ML-HSE06 hybrid DFT gives MgGe7Se8 (Imma) a predicted energy gap of 0.42 eV. ML-DD-RSH-CAM with spin-orbit coupling gives SrCa2WN4 (Pmn21) a predicted energy gap of 4.38 eV. ML-HSE06 hybrid DFT predicts that ZnHf2O5 (Pca21) has a predicted energy gap of 4.94 eV. ML-HSE06 hybrid DFT gives AgCoCl6 (R-3) a predicted energy gap of 0.98 eV. ML-HSE06 hybrid DFT predicts that C14H10N4O6 (P21/c) has a predicted energy gap of 2.88 eV. an ML model of an optimally tuned hybrid with spin-orbit coupling gives Li2AgP (P-1) a predicted energy gap of 0.99 eV. ML-HSE06 hybrid DFT gives Ba4InI3 (Pm-3m) a predicted energy gap of 0.00 eV. ML-HSE06 hybrid DFT predicts that H10C9NClO3 (I4/m) has a predicted energy gap of 4.34 eV. ML-G0W0 with spin-orbit coupling predicts that ordered GdTa0.75Nb0.25O4 (R-3) has a predicted energy gap of 5.27 eV. ML-HSE06 hybrid DFT gives NaGdGe28Se6S24 (P-1) a predicted energy gap of 1.67 eV. ML-HSE06+D3 predicts that CuTePd4Se5 (R3m) has a predicted energy gap of 0.00 eV. ML-HSE06 hybrid DFT gives Li2CdPuF8 (P2/m) a predicted energy gap of 3.73 eV.